{"formula": "monoclinic CaSiP2", "sg": "C2/c, No. 15", "case": "absolute temperature 300 K", "xc": "ML-r2SCAN", "monoisotopic lattice thermal conductivity [W/m·K]": 2.4}